ML-r2SCAN predicts that a-HfO₂ with a crystalline Mo₃VC₄ metal gate (remark: a learned potential made the glass) has an unrelaxed work of separation of 1.27 J/m^2.

ML-r2SCAN gives a-Mg–Ge–O–N (29.9 at.% Mg, 16.8 at.% Ge, 33.1 at.% O and 20.3 at.% N) (remark: a learned potential made the glass) a ΔE_f of -1.89 eV/atom.

ML-HSE06 on a learned potential's paths predicts that V_Cr migration in CuCrTeO₆ [Pnn2] (ion charge: 2, path: the easiest) has a migration barrier of 2.49 eV.

ML-r2SCAN with hybrid band edges gives an a-Ge₀.₉Si₀.₁S₂/1L-MoTe₂ gate stack (remark: a learned potential made the glass; this method failed a lab check) a ΔE_c (insulator relative to the semiconductor) of 0.82 eV.

ML-r2SCAN+rVV10 predicts that amorphous Al46Si41B13 oxide (remark: a learned potential made the glass) has a Young's modulus of 82 GPa.

ML-r2SCAN+D3 gives a-GeAsSbTeSe (atomic ratio Ge:As:Sb:Te:Se = 7:9:15:60:9) (remark: a learned potential made the glass) a predicted E_gap (excl. tail states) of 0.99 eV.

an ML model of a learned potential predicts that a-SeS (atomic ratio Se:S = 42:58) has a mass density (ρ) of 2.89 g cm⁻³.

ML-r2SCAN gives In₁₄Hf₇Ce₁₃N₃₀ [Pm] a predicted electronic band gap of 0.00 eV.